Learned estimates of DFT results for possibly hypothetical materials:

With ML-r2SCAN+rVV10 with HSE06 band edges, we obtain for cubic nickel disilicide (110)/cubic potassium zinc fluoride (100) (remark: this method failed a lab check) an electron Schottky barrier of 3.11 eV.
Calculations on the (51-1) facet of Au-Cd-Mg compound Au8CdMg2 (C2/m) with ML-DFT (r2SCAN) yield a r2SCAN-calculated adsorption energy E_ads for CO of -0.52 eV.
Calculations on the rubidium gadolinium iodide Rb3Gd2I9 (P63/mmc) with ML-r2SCAN+rVV10 yield an estimated Eg of 2.37 eV.
With ML-DFT (r2SCAN), we obtain for a dilute Al solute in W (Im-3m) an impurity solution energy relative to its pure element of 0.02 eV.
Calculations on amorphous Ag53B47 oxide with ML-r2SCAN+rVV10 (remark: a learned potential made the glass) yield a Young's modulus of elasticity of 52.6 GPa.
Calculations on the Ba-Mg-In compound BaMg2In3 (P63/mmc) with ML-DFT (r2SCAN) yield a ħω_p of 4.21 eV.
Calculations on the potassium tantalate (110) (cubic perovskite structure)/silver (111) interface with ML-r2SCAN+rVV10 with HSE06 band edges yield an electron Schottky barrier of -0.35 eV.
Calculations on a chromium monoboride/boron phosphide (001) stack with ML-r2SCAN with HSE06 band edges (remark: this method failed a lab check) yield an electron Schottky barrier of 1.20 eV.
Calculations on oxygen on the arsenic site in CuGa3As2Te2 (P-4m2) (in the growth that favours it most) with ML-r2SCAN+rVV10 with HSE06 band edges (remark: further charges may be stable) yield a formation energy ΔEf with the Fermi level at the center of the bandgap of 2.65 eV.
Calculations on two-layer LiNH3Br with ML-r2SCAN+rVV10 (remark: this method failed a lab check) yield a separation energy per unit area of 0.303 J/m².
With ML-DFT (r2SCAN), we obtain for Sn solute in hcp Co at 500 K a ΔG_seg at grain boundaries of -0.57 eV.
With ML-DFT (r2SCAN), we obtain for Pr2ZrRuGa2 (P-4m2) a shear modulus of 29.9 GPa.
Calculations on K on Sr's site in SrO2 (I4/mmm) with an ML model of the study of a defect (r2SCAN, against HSE06's band edges) (remark: further charges may be stable) yield a defect formation energy (DFE) with EF at the center of the band gap, under defect-favoring growth conditions of -0.68 eV.
Calculations on β-Ga2O3/β-Al1.25Ga0.75O3 on β-Al1.25Ga0.75O3(001) with an ML model of a dielectric-dependent hybrid + SOC (remark: this method failed a lab check) yield a conduction band step from β-Ga2O3 to β-Al1.25Ga0.75O3 of 1.24 eV.
Calculations on a holmium/6H-SiC (000-1) stack with ML-r2SCAN with HSE06 band edges (remark: this method failed a lab check; 4f levels left out) yield an electron Schottky barrier of 1.99 eV.
With ML-r2SCAN with HSE06 band edges, we obtain for fluorine on the oxygen site in calcium magnesium diphosphate (CaMgP2O7) (P-1) (in the growth that favours it most) (remark: further charges may be stable) a formation energy ΔEf with the Fermi level at the center of the bandgap of 1.07 eV.
With ML-r2SCAN on a learned potential's paths, we obtain for Be migration by the vacancy mechanism in Mg10Be9InS20 (P63) (charge: 2, path: the easiest) a migration energy barrier of 1.46 eV.
Calculations on melt-quenched amorphous B0.83La0.17O1.5 with ML-DFT (r2SCAN) (remark: a learned potential made the glass) yield a static dielectric constant ε0 of 7.32.
Calculations on the Ti-Ta-Cu compound Ti2TaCu (P4/mmm) with ML-DFT (r2SCAN) yield a compression modulus of 143 GPa.
Calculations on the (010) facet of LiCdPO4 (Pna21) (from the bulk band edges) with ML-DFT (r2SCAN) yield an ionization energy of 7.47 eV.
Calculations on the Cr-Re-Be compound CrReBe4 (P-3m1) with ML-DFT (r2SCAN) yield a ħω_p of 2.91 eV.
With ML-r2SCAN+rVV10, we obtain for monoclinic lanthanum oxyorthosilicate (10-1)/cubic gold (111) (remark: this method failed a lab check) a work of separation per unit area of 0.81 J/m².
With ML-r2SCAN with HSE06's shift, we obtain for melt-quenched amorphous Hf0.71Al0.29O1.855 (remark: a learned potential made the glass; this method failed a lab check) an estimated Tauc gap of 5.60 eV.
With ML-r2SCAN+rVV10 with HSE06 band edges, we obtain for the tantalum carbide (100)–ML platinum ditelluride interface (remark: this method failed a lab check) an electron Schottky barrier of 0.53 eV.
Calculations on the titanium manganese rhodium germanide TiMnRhGe (F-43m) (at 300 K) with ML-DFT (r2SCAN) yield an isotope-pure lattice thermal conductivity (LTC) of 19.7 W m-1 K-1.
With ML-r2SCAN+rVV10, we obtain for the (10-11) facet of lithium tantalum vanadium sulfide Li2TaVS4 (P-6m2) an E_surf of 1.22 J/m².
With ML-r2SCAN+rVV10, we obtain for Ni(111) on LaScO3(010) (orthorhombic perovskite structure) (remark: this method failed a lab check) an interface separation energy of 1.55 J/m².
With ML-hybrid DFT (HSE06), we obtain for Ga3Te6Se4Br2 (Pnnm) an estimated Eg of 1.39 eV.
Calculations on the silver copper nickel fluoride AgCuNi2F8 (C2/m) with ML-hybrid DFT (HSE06) yield an estimated Eg of 1.57 eV.
With ML-DFT (r2SCAN), we obtain for In2Ni2B3Sb3Pb2 (P3m1) a shear modulus of 24.8 GPa.
Calculations on SrLa3HfFe3Si4 (I-4m2) with ML-DFT (r2SCAN) yield a room-temperature resistivity of 136 μΩ-cm.
With ML-DFT (r2SCAN), we obtain for the (10-2) facet of Al6OSe3 (P21/m) an E_vac − EF of 4.26 eV.